| compound | space group | system | theory | surface energy [J/m²] |
|---|---|---|---|---|
| Co2GeS3 | C2/c | (110) surface | ML-r2SCAN meta-GGA | 0.5 |